Estimated by a model fitted to DFT

| compound | symmetry | case | theory | result |
|---|---|---|---|---|
| wurtzite BeO | P63mc | S on O's site next to a vacancy of Be | estimated HSE06 | association energy for S_O(+2) + v_Be(+1) → S_O–v_Be(+3) 4.78 eV |
| bixbyite In2O3 | - | Sc at a site normally held by In as a nearest neighbour of Ni substituting for In | ML-estimated HSE06 | equilibrium binding energy at the conduction band's bottom 0.01 eV |
| tetragonal SrTiO3 | - | complex of a carbon atom occupying a strontium site and scandium replacing a strontium atom | ML-HSE06 | binding energy (Fermi level at the host's own trapped hole's level) 0.24 eV |
| alpha-quartz SiO2 | P3221 | one N atom in an interstitial position paired with one F atom in an interstitial position at nearest-neighbour distance | estimated HSE06 | binding energy of the pair in charge state +1 2.52 eV |
| wurtzite AlN | P63mc | Ge at an Al site paired with Mn on the Al site | ML-estimated HSE06 | binding energy with the Fermi level at the conduction band's bottom -0.16 eV |
| zinc-blende ZnTe | - | substitutional Li on the Zn site as a nearest neighbour of one Ga atom in place of a host Zn atom | ML-estimated HSE06 | binding energy for E_F pinned at the valence band's top 0.38 eV |
| cubic BAs | F-43m | Lu_B-O_As pair | ML-HSE06 | binding energy with pair and constituents neutral 1.83 eV |
| zinc-blende SiGe | - | Br on Ge's site next to Ca on Ge's site, an ordered alloy | ML-predicted HSE06 | binding energy with the Fermi level at the conduction band's bottom 0.99 eV |
| InGaZnO4 | P2/m | Lu on In's site next to Sr on Ga's site, an ordered alloy | surrogate HSE06 | binding energy (positive if they attract) (between neutral defects) 0.09 eV |
| HfZrO4 | Pc | O substituting for Hf next to an extra, interstitial Na atom, an ordered alloy | ML-estimated HSE06 | defect-pair binding energy for O_Hf(-5) + Na_i(+1) → O_Hf–Na_i(-4) 2.33 eV |
| B1 MgO | - | Cu_Mg-Nb_Mg complex | surrogate HSE06 | pair binding energy at total charge +1 1.2 eV |
| ferroelectric orthorhombic HfO2 | - | Nb at a Hf site beside Ag at a Hf site | surrogate HSE06 | binding energy (positive if they attract) (Ag_Hf(-3) + Nb_Hf(-2) → Ag_Hf–Nb_Hf(-5)) -0.59 eV |
| hexagonal La2O3 | - | extra Mn atom between lattice sites paired with the Zr_La substitutional defect at nearest-neighbour distance | ML-predicted HSE06 | energy released by the reaction Zr_La(+1) + Mn_i(+4) → Zr_La–Mn_i(+5) 0.25 eV |
| 4H-SiC | - | Ti-on-C substitution and Lu on the Si sublattice side by side | ML-HSE06 | binding energy of the complex formed via Lu_Si(-1) + Ti_C(+1) → Lu_Si–Ti_C(0) 1.31 eV |
| hafnon, HfSiO4 | - | F_O-Re_Hf pair | surrogate HSE06 | binding energy when E_F lies at the valence band's top -2.55 eV |
| tetragonal rutile SnO2 | - | F_O-Ni_i pair | ML-HSE06 | energy gain upon F_O(+1) + Ni_i(0) → F_O–Ni_i(+1) 0.27 eV |